Machine-learning estimates, not calculations

ML-estimated r2SCAN+rVV10 run on Pnnm CrB4(001) on I4/mcm W2B(211) finished: work of separation (WoS) = 5.1 J/m2
ML-estimated r2SCAN+rVV10 run on Ti3Al (0001) with a Ti5Te4 (100) overlayer finished: work of separation (WoS) = 1.54 J/m2
ML-estimated r2SCAN+rVV10 run on Ca2Si (001) with a Ba3W2O9 (01-12) overlayer finished: work of separation (WoS) = 0.89 J/m2
ML-estimated r2SCAN+rVV10 run on Ca (111) with a Ti3AlN (100) overlayer finished: work of separation (WoS) = 1.57 J/m2
ML-estimated r2SCAN+rVV10 run on CdAs2O6 (10-12) with a CaO (100) overlayer finished: work of separation (WoS) = 1.11 J/m2
ML-estimated r2SCAN+rVV10 run on BaMg2P2 (0001) with a Ru7B3 (0001) overlayer (remark: this method failed a lab check: work of separation) finished: work of separation (WoS) = 2.88 J/m2
ML-estimated r2SCAN+rVV10 run on LaNbO4 (010) with a ZrC (100) overlayer (remark: this method failed a lab check: work of separation) finished: work of separation (WoS) = 0.76 J/m2
ML-estimated r2SCAN+rVV10 run on Na (110) on top of Al-terminated Ti3AlC2 (0001) (remark: this method has passed no lab check, and failed one on pairs that react) finished: interfacial cleavage energy = 1.04 J/m2
ML-estimated r2SCAN+rVV10 run on Pmmn Ag3Sn(100) on Pm-3m LaMg(110) finished: work of separation (WoS) = 1.94 J/m2
ML-estimated r2SCAN+rVV10 run on CaMg2N2 (10-11) with a SrO2 (001) overlayer finished: work of separation (WoS) = 0.87 J/m2
ML-estimated r2SCAN+rVV10 run on P4/nmm ThOS(001) on I-42d AgAlS2(101) finished: work of separation (WoS) = 0.6 J/m2
ML-estimated r2SCAN+rVV10 run on SnTe (110) with a Pt (100) overlayer (remark: this method failed a lab check: work of separation) finished: work of separation (WoS) = 2.32 J/m2
ML-estimated r2SCAN+rVV10 run on Re(0001) on CaO(001) (rock salt structure) (remark: this method failed a lab check: a work of adhesion's change between two substrates) finished: interfacial cleavage energy = 1.07 J/m2
ML-estimated r2SCAN+rVV10 run on Fm-3m Pt(111) on Fm-3m Ca(110) finished: work of separation (WoS) = 3.88 J/m2
ML-estimated r2SCAN+rVV10 run on YMg (110) with a CoB (210) overlayer finished: work of separation (WoS) = 3.43 J/m2
ML-estimated r2SCAN+rVV10 run on P4/mmm MnPd(110) on Pm-3m LaCd(110) finished: work of separation (WoS) = 2.53 J/m2